Machine-learning estimates, not calculations

| Crystal | Symmetry | Case | Method | Result |
|---|---|---|---|---|
| 4H-SiC | - | first-neighbour pair formed by one H atom in an interstitial position and the Se_C substitutional defect | ML-estimated HSE06 | binding energy for all-neutral constituents 2.39 eV |
| monoclinic HfO2 | - | defect pair of an In atom occupying a Hf lattice site and vanadium at an interstitial site | ML-predicted HSE06 | Eb ((In_Hf-vanadium_i)^+2 from In_Hf^-1 + vanadium_i^+3, > 0 is attractive) 1.12 eV |
| monoclinic ZrO2 | - | interstitial H next to interstitial K | ML-predicted HSE06 | binding energy (positive if they attract) (between neutral defects) 2.66 eV |
| bixbyite Sc2O3 | - | P_Sc-W_Sc pair | estimated HSE06 | charge-conserving binding energy for P_Sc(-2) + W_Sc(-1) → P_Sc–W_Sc(-3) 1.38 eV |
| quartz-type GeO2 | - | Be_Ge-H_i complex | surrogate HSE06 | energy released by the reaction Be_Ge(-2) + H_i(+1) → Be_Ge–H_i(-1) 2.76 eV |
| hexagonal GaN | - | W on Ga's site next to interstitial Na | ML-estimated HSE06 | charge-conserving binding energy for W_Ga(+1) + Na_i(+1) → W_Ga–Na_i(+2) -0.27 eV |
| cubic GaAs | - | Cu_Ga-Fe_i complex | ML-estimated HSE06 | neutral complex dissociation energy 1.38 eV |
| germanium | - | interstitial N and a single B atom replacing Ge side by side | ML-HSE06 | binding energy for all-neutral constituents 1.34 eV |
| 2H-WSe2 | P63/mmc | Ca substituting for W next to the W vacancy | ML-predicted HSE06 | association energy for Ca_W(-1) + v_W(-1) → Ca_W–v_W(-2) 1.77 eV |
| cubic diamond (C) | - | one Sb atom in place of a host C atom in the first coordination shell of interstitial Mn | estimated HSE06 | neutral complex dissociation energy 2.39 eV |
| CaF2 | Fm-3m | Ag_Ca-Mg_Ca complex | estimated HSE06 | binding energy (positive if they attract) (Ag_Ca(-1) + Mg_Ca(-1) → Ag_Ca–Mg_Ca(-2)) 0.14 eV |
| 2H-WS2 | P63/mmc | nearest-neighbour pair of Mg occupying one W site and Sc substituting for W | ML-predicted HSE06 | energy lowering upon pairing, Mg_W(-1) + Sc_W(-1) → Mg_W–Sc_W(-2) 0.34 eV |
| zinc-blende GaSb | - | Na on Ga's site next to O on Sb's site | ML-HSE06 | charge-neutral pair binding energy 2.02 eV |
| anatase TiO2 | I41/amd | Be_Ti-Si_Ti pair | ML-estimated HSE06 | complex binding energy with E_F at mid-gap 0.29 eV |
| beta-Ga2O3 | C2/m | nearest-neighbor pair of S substituting for O and C replacing a Ga atom | ML-predicted HSE06 | binding energy with pair and constituents neutral 1.08 eV |
| silicon | - | extra, interstitial H atom beside Se replacing a Si atom | estimated HSE06 | binding energy for Se_Si(0) + H_i(+1) → Se_Si–H_i(+1) 1.77 eV |
| rock-salt MgO | - | nearest-neighbor pair of a F atom at an interstitial site and Li substituting for Mg | ML-HSE06 | charge-neutral pair binding energy 1.6 eV |
| bulk 2H-MoS2 | - | first-neighbour pair formed by Ga at a site normally held by Mo and Zn on the Mo sublattice | ML-HSE06 | pair binding energy at total charge -2 0.32 eV |
| wurtzite AlN | - | nearest-neighbor pair of substitutional tellurium on the nitrogen sublattice and indium substituting for aluminum | estimated HSE06 | defect-pair binding energy for In_Al(0) + Te_N(+3) → In_Al–Te_N(+3) 0.28 eV |
| bixbyite In2O3 | Ia-3 | Al_In-Sb_In complex | estimated HSE06 | binding energy (positive if they attract) (Fermi level at mid-gap) 0.07 eV |
| BN | F-43m | nearest-neighbour pair of the Be_B substitutional defect and Ga on the B sublattice | surrogate HSE06 | stabilization energy of the pair in Be_B(-1) + Ga_B(0) + h⁺ → Be_B–Ga_B(0) 0.26 eV |
| hexagonal La2O3 | - | Sc occupying one La site immediately neighbouring a single N interstitial | ML-estimated HSE06 | complex binding energy, Sc_La(0) + N_i(-1) → Sc_La–N_i(-1) 0.41 eV |
| tetragonal SrTiO3 | I4/mcm | Be on the Ti site paired with a Hf atom occupying a Ti site | ML-HSE06 | binding energy for Be_Ti(-2) + Hf_Ti(0) → Be_Ti–Hf_Ti(-2) -0.04 eV |
| rhombohedral perovskite LaAlO3 | - | Ge on La's site next to Sn on Al's site | ML-estimated HSE06 | binding energy (Fermi level at the valence band's top) 0.16 eV |
| wurtzite ZnO | - | one Sn atom in place of a host Zn atom paired with Zr on the Zn sublattice at nearest-neighbour distance | ML-predicted HSE06 | pair binding energy (Sn_Zn(+2) + Zr_Zn(+2) → Sn_Zn–Zr_Zn(+4)) -1.63 eV |
| α-quartz SiO2 | P3221 | Y atom occupying a Si site next to a N_i interstitial | ML-estimated HSE06 | binding energy (positive if they attract) (between neutral defects) 2.89 eV |
| InGaZnO4 | P2/m | nearest-neighbor pair of Zn replacing an O atom and substitutional Ca on the Ga sublattice, an ordered alloy | ML-predicted HSE06 | complex binding energy for total charge +4 2.28 eV |
| HfZrO4 | Pc | Y replacing a Hf atom next to an O interstitial, an ordered alloy | ML-predicted HSE06 | reaction energy gain for Y_Hf(0) + O_i(+2) → Y_Hf–O_i(+2) 0.67 eV |
| cubic InP | F-43m | substitutional lithium on the indium sublattice next to a Be_i interstitial | surrogate HSE06 | binding energy (positive if they attract) (Li_In(-2) + Be_i(+2) → Li_In–Be_i(0)) 2.12 eV |
| zircon-type ZrSiO4 | - | Li in place of one Zr atom next to a vacant Zr site | estimated HSE06 | binding energy (positive if they attract) (Li_Zr(-3) + v_Zr(-2) → Li_Zr–v_Zr(-5)) -0.95 eV |
| zinc-blende SiGe | F-43m | O on Si's site next to Sn on Si's site, an ordered alloy | ML-estimated HSE06 | charge-conserving binding energy for O_Si(-2) + Sn_Si(0) → O_Si–Sn_Si(-2) 0.37 eV |
| theta-Al2O3 | C2/m | Be_Al-Sc_Al pair | ML-estimated HSE06 | fixed-charge binding energy for Be_Al(+1) + Sc_Al(0) → Be_Al–Sc_Al(+1) 0.24 eV |